{"compound": "monoclinic Y2EuSe4", "space_group": "Cm, #8", "method": "ML-r2SCAN+rVV10", "hole eff. mass [m_0]": 21.0}
{"compound": "monoclinic MoBi6O9Cl6", "space_group": "C2/m, #12", "method": "ML-r2SCAN+U", "hole eff. mass [m_0]": 2.13}
{"compound": "monoclinic CdPbSrO2Cl2", "space_group": "Cm, #8", "method": "ML-r²SCAN", "hole eff. mass [m_0]": 2.49}
{"compound": "monoclinic C4H12CoO9", "space_group": "Cc, #9", "method": "ML-r2SCAN+U+rVV10", "hole eff. mass [m_0]": 19.4}
{"compound": "cubic Pu3CdTl4O12", "space_group": "Im-3m, #229", "method": "ML-r2SCAN+U", "hole eff. mass [m_0]": 1.70}
{"compound": "monoclinic TiZr2Se6", "space_group": "C2/m, #12", "method": "ML-r2SCAN+rVV10", "hole eff. mass [m_0]": 0.36}
{"compound": "monoclinic AlInCo2O6", "space_group": "P2_1/c, #14", "method": "ML-r²SCAN", "hole eff. mass [m_0]": 5.4}
{"compound": "rhombohedral Y6TeO12", "space_group": "R-3, #148", "method": "ML-r²SCAN", "hole eff. mass [m_0]": 5.0}
{"compound": "NaPr2RuO6", "space_group": "P21/c", "method": "ML-r²SCAN", "hole eff. mass [m_0]": 6.3}
{"compound": "monoclinic Ga2GeH8", "space_group": "C2/m, #12", "method": "ML-r2SCAN+rVV10", "hole eff. mass [m_0]": 1.15}
{"compound": "trigonal WCs2F6", "space_group": "P-3m1, #164", "method": "ML-r2SCAN+U", "hole eff. mass [m_0]": 27.8}
{"compound": "tetragonal AgCs5Br4", "space_group": "I4/mmm, #139", "method": "ML-r2SCAN+rVV10", "hole eff. mass [m_0]": 0.68}
{"compound": "Ra4Ba4PtHf7O24", "space_group": "P3m1", "method": "ML-r2SCAN+rVV10", "hole eff. mass [m_0]": 4.1}
{"compound": "monoclinic Sc2OS2", "space_group": "P2_1/c, #14", "method": "ML-r²SCAN", "hole eff. mass [m_0]": 0.91}
{"compound": "Na4AgCrCl8", "space_group": "Cmmm", "method": "ML-r2SCAN+U", "hole eff. mass [m_0]": 3.13}
{"compound": "C10H11HgNO8", "space_group": "P-1", "method": "ML-r2SCAN+rVV10", "hole eff. mass [m_0]": 7.5}
{"compound": "K2UBr6", "space_group": "P-3m1", "method": "ML-r2SCAN+U", "hole eff. mass [m_0]": 10.4}
{"compound": "GePaSe3", "space_group": "Pnma", "method": "ML-r²SCAN", "hole eff. mass [m_0]": 6.6}
{"compound": "trigonal Mg10Li4Sb3P5", "space_group": "P-3c1, #165", "method": "ML-r2SCAN+rVV10", "hole eff. mass [m_0]": 0.57}
{"compound": "monoclinic SnMnCa2O6", "space_group": "P2_1/c, #14", "method": "ML-r2SCAN+U", "hole eff. mass [m_0]": 3.5}
{"compound": "monoclinic Zn5Rb3Cs2P5", "space_group": "P2_1, #4", "method": "ML-r²SCAN", "hole eff. mass [m_0]": 1.16}
{"compound": "monoclinic Rb7SiTe3Au9", "space_group": "C2/c, #15", "method": "ML-r2SCAN+rVV10", "hole eff. mass [m_0]": 1.20}
{"compound": "monoclinic Tl6Sc2NpCs3Cl18", "space_group": "P2_1/m, #11", "method": "ML-r2SCAN+rVV10", "hole eff. mass [m_0]": 42}
{"compound": "cubic Ba4LiB3N6", "space_group": "Im-3m, #229", "method": "ML-r²SCAN", "hole eff. mass [m_0]": 1.06}
{"compound": "triclinic SeMoO5", "space_group": "P-1, #2", "method": "ML-r2SCAN+rVV10", "hole eff. mass [m_0]": 1.82}
{"compound": "tetragonal Na2FrCsTe2", "space_group": "P4mm, #99", "method": "ML-r2SCAN+rVV10", "hole eff. mass [m_0]": 1.52}
{"compound": "monoclinic Be2CdSe3", "space_group": "Cc, #9", "method": "ML-HSE06 with spin-orbit coupling where it matters, averaged at 300 K, over all directions", "HSE06 mean hole effective mass m_h* [m_0]": 0.64}
{"compound": "Ag5InBr8", "space_group": "I-4m2", "method": "ML-r2SCAN+rVV10", "hole eff. mass [m_0]": 1.91}
{"compound": "triclinic AlNa7Cs2Si21As20", "space_group": "P1, #1", "method": "ML-r2SCAN+rVV10", "hole eff. mass [m_0]": 1.72}
{"compound": "monoclinic BaSb2F8", "space_group": "C2/m, #12", "method": "ML-r²SCAN", "hole eff. mass [m_0]": 2.94}
{"compound": "triclinic Na2BaGeTe7Se", "space_group": "P-1, #2", "method": "ML-r2SCAN+rVV10", "hole eff. mass [m_0]": 0.79}
{"compound": "rhombohedral BeSi2S", "space_group": "R3m, #160", "method": "ML-HSE06 with spin-orbit coupling where it matters, averaged at 300 K, over all directions", "HSE06 mean hole effective mass m_h* [m_0]": 0.37}